## tetragonal CuMg3Y4 (space group No. 123)
ML-r²SCAN results
second-order elastic constant C33: 63 GPa

## rhombohedral Au2Ti5C3 (space group No. 166)
ML-r²SCAN results
second-order elastic constant C33: 315 GPa

## orthorhombic Sn2YCa (space group No. 38)
ML-r²SCAN results
second-order elastic constant C33: 118 GPa

## orthorhombic Ag3Al2KTe5 (space group No. 63)
ML-r2SCAN+rVV10 results
second-order elastic constant C33: 45 GPa

## trigonal thorium diselenide (space group No. 164)
ML-r2SCAN+rVV10 results
second-order elastic constant C33: 18 GPa

## Sc2TiHfC (space group P4/mmm)
ML-r²SCAN results
second-order elastic constant C33: 227 GPa

## rhombohedral Bi4Sb3PS12 (space group No. 167)
ML-r2SCAN+rVV10 results
second-order elastic constant C33: 56 GPa

## triclinic Tm11S14 (space group No. 2)
ML-r2SCAN+rVV10 results
second-order elastic constant C33: 138 GPa

## triclinic AlMn3Ca6Ba2S16 (space group No. 2)
ML-r2SCAN+rVV10 results
second-order elastic constant C33: 80 GPa

## Nb8Co2RhSb4 (space group I-42m)
ML-r²SCAN results
second-order elastic constant C33: 286 GPa

## TeCu3In2 (space group P4/mmm)
ML-r²SCAN results
second-order elastic constant C33: 80 GPa

## Bi10Pd16SeS (space group P21/c)
ML-r2SCAN+rVV10 results
second-order elastic constant C33: 134 GPa

## rhombohedral ZnAu4Sc2La (space group No. 166)
ML-r²SCAN results
second-order elastic constant C33: 108 GPa

## triclinic C6H20MnN2O12 (space group No. 2)
ML-r2SCAN+U+rVV10 results
second-order elastic constant C33: 47 GPa

## trigonal WRe4V6Nb2 (space group No. 156)
ML-r²SCAN results
second-order elastic constant C33: 429 GPa

## Ra6NiRu2O12 (space group C2/m)
ML-r2SCAN+U results
second-order elastic constant C33: 163 GPa

## orthorhombic CuTh2B10 (space group No. 55)
ML-r²SCAN results
second-order elastic constant C33: 460 GPa

## triclinic W2Ni2Ca3O11 (space group No. 2)
ML-r2SCAN+U results
second-order elastic constant C33: 242 GPa

## monoclinic C5H5AgN2O4 (space group No. 6)
ML-r2SCAN+rVV10 results
second-order elastic constant C33: 42 GPa

## tetragonal InZn9Ga2 (space group No. 123)
ML-r²SCAN results
second-order elastic constant C33: 96 GPa

## trigonal AlPt5Zr (space group No. 162)
ML-r²SCAN results
second-order elastic constant C33: 317 GPa

## rhombohedral Ni6Nb3V4 (space group No. 166)
ML-r²SCAN results
second-order elastic constant C33: 360 GPa

## hexagonal CoMg2Ge (space group No. 194)
ML-r²SCAN results
second-order elastic constant C33: 127 GPa

## monoclinic Cu3RbF7 (space group No. 15)
ML-r²SCAN results
second-order elastic constant C33: 91 GPa

## triclinic Sr2CuMnSb4O14 (space group No. 1)
ML-r2SCAN+U results
second-order elastic constant C33: 160 GPa

## monoclinic CuTaUSiO8 (space group No. 14)
ML-r²SCAN results
second-order elastic constant C33: 181 GPa

## orthorhombic LiPSe2 (space group No. 19)
ML-r2SCAN+rVV10 results
second-order elastic constant C33: 37 GPa

## monoclinic LaPb2AmS4 (space group No. 10)
ML-r2SCAN+rVV10 results
second-order elastic constant C33: 87 GPa

## Co3B (space group Pnma)
ML-r²SCAN results
second-order elastic constant C33: 390 GPa

## tetragonal Zn4Ir2Ac (space group No. 136)
ML-r²SCAN results
second-order elastic constant C33: 183 GPa

## hexagonal Rh2Ti2Ce7S5 (space group No. 187)
ML-r²SCAN results
second-order elastic constant C33: 133 GPa

## trigonal BiNdCa (space group No. 162)
ML-r2SCAN+rVV10 results
second-order elastic constant C33: 77 GPa